CaPdPt₂Ga (space group I-4m2, no. 119) / ML-DFT (r2SCAN) / modulus of rigidity: 31.0 GPa
Ag₂PAsSe₄ (space group Imma, no. 74) / ML-DFT (r2SCAN) / modulus of rigidity: 21.1 GPa
RuCuAl₂ (space group P4/mmm, no. 123) / ML-DFT (r2SCAN) / modulus of rigidity: 97 GPa
Cd₃CaP₂Cl₂ (space group Cm, no. 8) / ML-r²SCAN+rVV10 / modulus of rigidity: 12.5 GPa
YCa3 (space group Pm-3m) / ML-DFT (r2SCAN) / modulus of rigidity: 11.3 GPa
NbGaCoPdPt₂ (space group P2₁, no. 4) / ML-DFT (r2SCAN) / modulus of rigidity: 74 GPa
Cr₁₁Si₂₄As (space group P2, no. 3) / ML-DFT (r2SCAN) / modulus of rigidity: 168 GPa
manganese antimony nitride (space group P-4m2, no. 115) / ML-DFT (r2SCAN) / modulus of rigidity: 42.1 GPa
Zr3ScCo3Ir2Pd (space group Pmc21) / ML-DFT (r2SCAN) / modulus of rigidity: 62 GPa
Ca₄ZnIn (space group C2/c, no. 15) / ML-DFT (r2SCAN) / modulus of rigidity: 12.8 GPa
Sr2La3Y4Th2Co2Ru3 (space group P4/mmm) / ML-DFT (r2SCAN) / modulus of rigidity: 23.2 GPa
Ca2NiAl2GeO8 (space group P21/c) / ML-r²SCAN+U / modulus of rigidity: 61 GPa
Bi2W3O12 (space group Pbcn) / ML-DFT (r2SCAN) / modulus of rigidity: 17.6 GPa
KGdO₄ (space group P4/nbm, no. 125) / ML-r²SCAN+rVV10 / modulus of rigidity: 41.8 GPa
Sr₂MgRu₄Ge₃ (space group P-4m2, no. 115) / ML-DFT (r2SCAN) / modulus of rigidity: 45.9 GPa
CrPd₆Ge₄ (space group P1, no. 1) / ML-DFT (r2SCAN) / modulus of rigidity: 37.1 GPa